Machine-learning estimates, not calculations

| crystal | symmetry | case | functional | result |
|---|---|---|---|---|
| alpha-aluminium oxide | #167 | Na(i)–Ge(Al) pair | ML-HSE06 | binding energy (positive if they attract) (between neutral defects) 3.58 eV |
| diamond cubic Si | Fd-3m | interstitial Mn next to interstitial Ni | surrogate HSE06 | binding energy (positive if they attract) (Fermi level at mid-gap) 0.32 eV |
| baddeleyite-type hafnium dioxide | - | Li(i)–Te(O) pair | estimated HSE06 | binding energy (positive if they attract) (Te_O(+4) + Li_i(+1) → Te_O–Li_i(+5)) -0.4 eV |